# Surrogate-model predictions for possibly hypothetical materials

Within ML-r2SCAN with HSE06 band edges, the point defect V_Hf in tetragonal HfO₂ (hafnium(IV) oxide) [P4₂/mnm] (optimal growth conditions for forming the defect) (remark: further charges may be stable) is found to have a defect formation energy E^f for a mid-gap Fermi level of 2.6 eV.
A neutral Y vacancy in YFe9Si4 [I4/mcm] (Y-rich) was studied in ML-DFT-r2SCAN, where its ΔE_f equals 4.4 eV.
amorphous iron-hafnium-silicon-boron (57 at.% Fe, 14 at.% Hf, 4 at.% Si and 25 at.% B) was studied in ML-DFT-r2SCAN (remark: a learned potential made the glass), where its ΔE_f equals -0.1 eV atom⁻¹.
Mo5O14F2 [Cm] was studied in ML-r2SCAN+rVV10, where its effective mass of holes equals 2.6 mₑ.
Within ML-r2SCAN+rVV10, the (111) cubic In1 Ni1 Pt2 Sc3 surface [Fm3̄m] is found to have a surface energy per unit area of 1.6 J/m^2.
The point defect Mn_Pt in monoclinic Mn1 O6 Pa1 Pt1 [C2/c] was studied in ML-r2SCAN with HSE06 band edges (remark: further charges may be stable), where its (0/−) defect level above the top of the valence band equals 1.5 eV.
Within ML-DFT-r2SCAN, sillenite Bi₁₂GeO₂₀ is found to have a direction-averaged coefficient of linear thermal expansion (CLTE) at 300 K of 16 ppm/°C.
Mg₀.₅₃Fe₀.₂₃La₀.₂Ni₀.₀₄ glass was studied in ML-DFT-r2SCAN (remark: a learned potential made the glass), where its ΔE_f equals 0.1 eV atom⁻¹.
Ir(001) on KCl(001) (rock salt structure) was studied in ML-r2SCAN+rVV10 (remark: this method failed a lab check), where its W_sep equals 0.5 J/m^2.
Within ML-DFT-r2SCAN, Ni7Te [I4/m] is found to have a modulus of rigidity (G) of 64 GPa.
Y6Si3S14 [P3] was studied in ML-DFT-r2SCAN, where its formation energy per atom equals -1.8 eV atom⁻¹.
Sr2Rh3PtSb4 [P-1] was studied in ML-DFT-r2SCAN, where its estimated bandgap equals 0.0 eV.
Within ML-r2SCAN+rVV10, the (32̄1̄2) rhombohedral Mn5 S4 Te1 surface [R3] is found to have an ionization potential (IP) of 5.4 eV.
Ta₀.₅₄Ge₀.₄Ga₀.₀₆O₂.₂₄ glass was studied in ML-r2SCAN+rVV10 (remark: a learned potential made the glass), where its ΔE_f equals -2.5 eV atom⁻¹.
RbTaW2Se6 [Ibca] (temperature: 300) was studied in ML-r2SCAN+rVV10, where its isotopically pure average lattice thermal conductivity at 300 K (r2SCAN, BTE) equals 2.2 W/(m K).
Within ML-r2SCAN+rVV10, Fm-3m NdSe(100) on Ima2 Sr2In2O5(100), fit 2 (remark: this method failed a lab check) is found to have a W_sep of 2.5 J/m^2.
The point defect N_Te in trigonal Bi1 Si1 Te3 [P3̄1m] was studied in ML-r2SCAN+rVV10 with HSE06 band edges (remark: further charges may be stable), where its (0/−) defect level above the top of the valence band equals 0.0 eV.
Within ML-DFT-r2SCAN, tetragonal Al4 Fe1 Na1 Po1 Si1 [P4₂/mnm] is found to have an estimated bandgap of 0.0 eV.
Within ML-r2SCAN+rVV10, Si₀.₈₃B₀.₁₃Ti₀.₀₄O₁.₉₄ glass (remark: a learned potential made the glass) is found to have a ΔE_f of -2.9 eV atom⁻¹.
tetragonal Ag1 Cl16 Mg2 Se4 Tl1 [I4̄m2] was studied in ML-PBEsol+U, where its high-frequency relative permittivity equals 3.8.
tetragonal C1 Co6 Si2 [P4/mmm] was studied in ML-DFT-r2SCAN, where its plasma energy ħω_p equals 2.7 eV.
cubic barium fluoride (111) deposited on cubic zinc sulfide (100) was studied in ML-r2SCAN+rVV10 with HSE06 band edges, where its valence band discontinuity ΔE_v (positive if higher in BaF₂) equals -4.1 eV.
Si₀.₅₆K₀.₂₇Na₀.₀₉P₀.₀₈O₁.₅ glass was studied in ML-r2SCAN with HSE06's shift (remark: a learned potential made the glass; this method failed a lab check), where its estimated Tauc optical gap equals 6.1 eV.
the interface between LaY and a-HfO₂ was studied in ML-DFT-r2SCAN (remark: a learned potential made the glass; this method failed a lab check), where its eWF equals 3.3 eV.